Estimated by a model fitted to DFT

crystal & functional & remark & W$_{sep}$ [J/m^2] \\
\hline
LaRh (001) with a ThGe (100) overlayer & surrogate r2SCAN+rVV10 & - & 2.06 \\
RuSb$_2$ (101) with a Zn (0001) overlayer & surrogate r2SCAN+rVV10 & this method failed a lab check: work of separation & 1.35 \\
ZrRh$_3$ (100) with a NbAu$_2$ (10-10) overlayer & surrogate r2SCAN+rVV10 & - & 5.76 \\
MgGeN$_2$ (010) with a SrCN$_2$ (01-12) overlayer & surrogate r2SCAN+rVV10 & - & 1.01 \\
CoSn$_2$ (100) with a ZrB$_2$ (0001) overlayer & surrogate r2SCAN+rVV10 & - & 2.94 \\
Pbcn W2C(010) on Pnma BaCO3(100) & surrogate r2SCAN+rVV10 & this method failed a lab check: work of separation & 1.2 \\
rhombohedral GeTe (11-20) with a Fe$_3$Al$_2$Si$_4$ (001) overlayer & surrogate r2SCAN+rVV10 & this method failed a lab check: work of separation & 1.89 \\
Cu (001)–CaTiO$_3$ (100) (orthorhombic perovskite structure) interface & surrogate r2SCAN+rVV10 & this method failed a lab check: a work of adhesion's change between two substrates & 1.05 \\
Nb$_3$Ge (111) with a NbAu$_2$ (10-10) overlayer & surrogate r2SCAN+rVV10 & - & 4.56 \\
Ni$_2$B (110) with a tetragonal MoO$_2$ (001) overlayer & surrogate r2SCAN+rVV10 & - & 2.44 \\
MgTiO$_3$ (01-12) with a Mo$_5$Si$_3$ (101) overlayer & surrogate r2SCAN+rVV10 & this method failed a lab check: work of separation & 2.15 \\
cubic CuI (110) with a MgCl$_2$ (0001) overlayer & surrogate r2SCAN+rVV10 & - & 0.15 \\
Pt$_5$Se$_4$ (001) with a Zr$_5$Al$_3$C (10-10) overlayer & surrogate r2SCAN+rVV10 & - & 2.84 \\
ScS (100) with a NbIr (101) overlayer & surrogate r2SCAN+rVV10 & - & 2.05 \\
Al3Sc(111) on Nb-ended Nb2AlC(0001) (211 MAX structure) & surrogate r2SCAN+rVV10 & this method has passed no lab check, and failed one on pairs that react & 3.93 \\
Zr (10-11) with a NiTe$_2$ (0001) overlayer & surrogate r2SCAN+rVV10 & - & 2.59 \\